{"formula": "TiSnO₄", "sg": "I4₁md", "case": "Y substituting for Sn (Y(Sn))", "xc": "ML-HSE", "remark": "further charges may be stable", "acceptor level (0/−1) above E_v [eV]": 0.35}
{"formula": "Re(0001) bonded to β-silicon nitride-structured Si₃N₄(0001)", "xc": "ML-r2SCAN+rVV10", "remark": "this method failed a lab check", "W_sep [J m-2]": 2.65}
{"formula": "elemental ruthenium", "sg": "Pm3̄n", "case": "Si in dilute solid solution", "xc": "ML-r²SCAN", "heat of solution with respect to the pure elemental solute [eV]": -0.73}
{"formula": "Zn₂Mg₃CoO₈", "sg": "C2/m", "xc": "ML-r2SCAN+U", "E_f [eV per atom]": -1.97}
{"formula": "La2PtSe", "sg": "R-3m", "case": "(11-20) surface", "xc": "an ML model of the study of adsorption in HSE06+D4 (starting from r2SCAN+rVV10's structures)", "ΔE_ads of O (HSE06-D4) [eV]": -2.15}
{"formula": "Mg₂ZrIn₅(110) surface", "sg": "I4/mmm", "xc": "ML-r²SCAN", "work function [eV]": 3.99}
{"formula": "InAlAs₂(001)/YNi interface", "xc": "ML-r²SCAN", "interface energy [J m-2]": -1.12}
{"formula": "Sr₃SbO₆", "sg": "R3̄", "case": "neutral O vacancy (V(O)), at the O-rich extreme", "xc": "ML-r²SCAN", "formation energy [eV]": -0.22}